Properties predicted by machine learning (not calculations)

compound & theory & remark & ε$_s$ \\
\hline
amorphous Fe38Zr28Al20Si14 oxynitride with 23% N & ML-r²SCAN & a learned potential made the glass & 15 \\
(TiO$_2$)$_{0.653}$(ZnO)$_{0.263}$(Ga$_2$O$_3$)$_{0.053}$(SnO$_2$)$_{0.032}$ glass & ML-r²SCAN & a learned potential made the glass & 24 \\
(In$_2$O$_3$)$_{0.447}$(SnO$_2$)$_{0.485}$(Ga$_2$O$_3$)$_{0.068}$ glass & ML-r²SCAN & a learned potential made the glass & 15 \\
(Al$_2$O$_3$)$_{0.303}$(B$_2$O$_3$)$_{0.212}$(CaO)$_{0.258}$(SiO$_2$)$_{0.227}$ glass & ML-r²SCAN & a learned potential made the glass & 6.8 \\
In$_{25}$Ge$_{18}$Sb$_{16}$Se$_{41}$ glass & ML-r²SCAN & a learned potential made the glass & 28 \\
Ge$_{20}$As$_{20}$Te$_{29}$Se$_{31}$ glass & ML-r²SCAN & a learned potential made the glass & 15 \\
amorphous Ge53Sb12Se28S7 & ML-r²SCAN & a learned potential made the glass & 24 \\
amorphous In58Zn31Hf11 oxide & ML-r²SCAN & a learned potential made the glass & 16 \\
amorphous Ta85Si9Zn6 oxide & ML-r²SCAN & a learned potential made the glass & 17 \\
Si$_{24}$B$_{23}$P$_{31}$H$_{22}$ glass (2.138 g/cc) & ML-r²SCAN & a learned potential made the glass & 14 \\
amorphous Li86Ca14 oxide & ML-r²SCAN & a learned potential made the glass & 9 \\
(WO$_3$)$_{0.45}$(TiO$_2$)$_{0.34}$(SiO$_2$)$_{0.21}$ glass & ML-r²SCAN & a learned potential made the glass & 11 \\